Predictions of a model fitted to DFT for real and hypothetical materials.

[ML-r2SCAN shifted to the HSE06 gap] Mo2LuNaO8 [P-3m1, No. 164]: refractive index in the long-wavelength limit = 1.85
[ML-r2SCAN+U shifted to the HSE06 gap] Mn2Ti4Na3KO12 [R-3m, No. 166]: refractive index in the long-wavelength limit = 2.03
[ML-r2SCAN+rVV10 shifted to the HSE06 gap] C2H3NaN4 [C2/c, No. 15]: refractive index in the long-wavelength limit = 1.66
[ML-r2SCAN+U shifted to the HSE06 gap] Fe5Ba6O15 [P1, No. 1]: refractive index in the long-wavelength limit = 2.28
[ML-r2SCAN+rVV10 shifted to the HSE06 gap] In8Na14H7SCl43 [P2, No. 3]: refractive index in the long-wavelength limit = 1.70
[ML-r2SCAN shifted to the HSE06 gap] La2CeLi3S6 [C2/m, No. 12]: refractive index in the long-wavelength limit = 2.15
[ML-r2SCAN+rVV10 shifted to the HSE06 gap] C6H14F4ZrN2O2 [C2/c, No. 15]: refractive index in the long-wavelength limit = 1.591
[ML-r2SCAN shifted to the HSE06 gap] SrSiN2 [Pnma, No. 62]: refractive index in the long-wavelength limit = 2.09
[ML-r2SCAN+rVV10 shifted to the HSE06 gap] Zn7MgSe8 [F-43m, No. 216]: refractive index in the long-wavelength limit = 2.41
[ML-r2SCAN+U shifted to the HSE06 gap] AuAgYF6 [C2, No. 5]: refractive index in the long-wavelength limit = 1.78
[ML-r2SCAN+rVV10 shifted to the HSE06 gap] Fr2TcBrCl5 [I4mm]: refractive index in the long-wavelength limit = 1.90
[ML-r2SCAN shifted to the HSE06 gap] Mg3HfBa8O13 [P-3m1, No. 164]: refractive index in the long-wavelength limit = 1.88
[ML-r2SCAN+rVV10 shifted to the HSE06 gap] TlBeCuS2 [P-1]: refractive index in the long-wavelength limit = 2.70
[ML-r2SCAN+rVV10 shifted to the HSE06 gap] UK2I4Cl2 [P-1, No. 2]: refractive index in the long-wavelength limit = 1.83
[ML-r2SCAN shifted to the HSE06 gap + spin-orbit coupling] TlRuF5 [C2/c]: refractive index in the long-wavelength limit = 1.83
[ML-r2SCAN+rVV10 shifted to the HSE06 gap] N8H6O4 [P21/c]: refractive index in the long-wavelength limit = 1.75